Surrogate-model predictions

ML-predicted r2SCAN+rVV10 gives P63mc ZnS(0001)A [4H polytype] on Fm-3m Mg2Si(111) a work per unit area to separate the interface into two free surfaces of 0.54 J/m².
ML-predicted r2SCAN+rVV10 gives Fm-3m Cu(111) on P6322 BaAl2O4(0001) (remark: this method failed a lab check: work of separation) a work per unit area to separate the interface into two free surfaces of 1.21 J/m².
ML-predicted r2SCAN+rVV10 predicts that F-43m InP(110) on Pm-3m Ca3SnO(110) has a work per unit area to separate the interface into two free surfaces of 1.02 J/m².
ML-predicted r2SCAN+rVV10 predicts that a film of tetragonal Ba₃In₂O₆ (001) on cubic ZnTe (100) has a work per unit area to separate the interface into two free surfaces of 0.91 J/m².
ML-predicted r2SCAN+rVV10 predicts that a film of cubic Al (100) on cubic FeRh (100) has a work per unit area to separate the interface into two free surfaces of 3.73 J/m².
ML-predicted r2SCAN+rVV10 gives I-42d CuInS2(101) on P-3m1 SrZn2As2(10-11) a work per unit area to separate the interface into two free surfaces of 0.6 J/m².
ML-predicted r2SCAN+rVV10 gives Pnma TiSi(210) on Fm-3m Pd(100) a work per unit area to separate the interface into two free surfaces of 4.23 J/m².
ML-predicted r2SCAN+rVV10 predicts that a film of tetragonal Cu₂ZnGeS₄ (001) on cubic AlP (100) has a work per unit area to separate the interface into two free surfaces of 2.04 J/m².
ML-predicted r2SCAN+rVV10 gives a film of trigonal MgBe₂N₂ (0001) on trigonal SnSe₂ (0001) a work per unit area to separate the interface into two free surfaces of 0.33 J/m².
ML-predicted r2SCAN+rVV10 predicts that a film of cubic Rh (110) on tetragonal MgH₂ (110) (remark: this method failed a lab check: work of separation) has a work per unit area to separate the interface into two free surfaces of 2.45 J/m².
ML-predicted r2SCAN+rVV10 gives a film of cubic K (111) on tetragonal V₃S (110) a work per unit area to separate the interface into two free surfaces of 0.78 J/m².
ML-predicted r2SCAN+rVV10 predicts that Pnnm Ti2Se(010) on P-3m1 CaMg2N2(0001) (remark: this method failed a lab check: work of separation) has a work per unit area to separate the interface into two free surfaces of 1.79 J/m².
ML-predicted r2SCAN+rVV10 gives C54-structured TiSi₂ (010) covered by Y (0001) (remark: this method has passed no lab check, and failed one on pairs that react) a reversible work per unit area to separate the interface into two free surfaces of 3.02 J/m².
ML-predicted r2SCAN+rVV10 predicts that RuO₂ (101) covered by Cu (111) (remark: this method has passed no lab check, and failed one on pairs that react) has a reversible work per unit area to separate the interface into two free surfaces of 1.95 J/m².
ML-predicted r2SCAN+rVV10 predicts that a film of cubic Ag (110) on cubic SrF₂ (111) (remark: this method failed a lab check: work of separation) has a work per unit area to separate the interface into two free surfaces of 0.43 J/m².
ML-predicted r2SCAN+rVV10 predicts that quartz-structured GeO₂ (0001) covered by Ce (111) (remark: this method failed a lab check: a work of adhesion's change between two substrates) has a reversible work per unit area to separate the interface into two free surfaces of 0.82 J/m².
ML-predicted r2SCAN+rVV10 gives a film of cubic VIr₃ (110) on cubic SrMg (100) a work per unit area to separate the interface into two free surfaces of 3.63 J/m².
ML-predicted r2SCAN+rVV10 gives K(110) on MgGa2O4(001) (spinel structure) (remark: this method failed a lab check: a work of adhesion's change between two substrates) a reversible work per unit area to separate the interface into two free surfaces of 0.59 J/m².
ML-predicted r2SCAN+rVV10 predicts that a film of monoclinic TaSb₂ (10-1) on cubic SmRh (100) has a work per unit area to separate the interface into two free surfaces of 2.65 J/m².
ML-predicted r2SCAN+rVV10 predicts that P63/mmc Tc(10-11) on Fm-3m PbF2(111) (remark: this method failed a lab check: work of separation) has a work per unit area to separate the interface into two free surfaces of 1.02 J/m².
ML-predicted r2SCAN+rVV10 predicts that a film of orthorhombic Ru₄Si₃ (001) on orthorhombic Bi₂GeO₅ (110) (remark: this method failed a lab check: work of separation) has a work per unit area to separate the interface into two free surfaces of 1.84 J/m².
ML-predicted r2SCAN+rVV10 predicts that a film of orthorhombic YGe (111) on cubic MgO (100) (remark: this method failed a lab check: work of separation) has a work per unit area to separate the interface into two free surfaces of 0.68 J/m².
ML-predicted r2SCAN+rVV10 predicts that Pnma CaZrO3(010) on Cmc21 SrBi2Ta2O9(100) has a work per unit area to separate the interface into two free surfaces of 1.84 J/m².
ML-predicted r2SCAN+rVV10 predicts that a film of cubic Ba₃SnO (110) on cubic HoMg (100) has a work per unit area to separate the interface into two free surfaces of 1 J/m².
ML-predicted r2SCAN+rVV10 predicts that a film of hexagonal Ti₂InN (10-10) on hexagonal TaB₂ (10-11) has a work per unit area to separate the interface into two free surfaces of 1.75 J/m².
ML-predicted r2SCAN+rVV10 predicts that a film of cubic LiZn (100) on cubic PbSe (110) (remark: this method failed a lab check: work of separation) has a work per unit area to separate the interface into two free surfaces of 0.94 J/m².
ML-predicted r2SCAN+rVV10 gives a film of tetragonal TiAl (101) on cubic CoSi₂ (111) a work per unit area to separate the interface into two free surfaces of 3.41 J/m².
ML-predicted r2SCAN+rVV10 predicts that a film of hexagonal YB₂ (10-10) on tetragonal MnO₂ (110) (remark: this method failed a lab check: work of separation) has a work per unit area to separate the interface into two free surfaces of 3.43 J/m².
ML-predicted r2SCAN+rVV10 predicts that I4/mmm TiAl3(112) on I4/mcm Mo2B(101) has a work per unit area to separate the interface into two free surfaces of 3.9 J/m².
ML-predicted r2SCAN+rVV10 gives Im-3m Ta(110) on Pnma P2O5(100) (remark: this method failed a lab check: work of separation) a work per unit area to separate the interface into two free surfaces of 0.69 J/m².
ML-predicted r2SCAN+rVV10 gives I4/mcm Mo2B(001) on Fm-3m LaMg3(110) a work per unit area to separate the interface into two free surfaces of 2.88 J/m².
ML-predicted r2SCAN+rVV10 predicts that BaO-terminated BaTiO₃ (001) covered by Ru (0001) (remark: this method failed a lab check: a work of adhesion's change between two substrates) has a reversible work per unit area to separate the interface into two free surfaces of 0.87 J/m².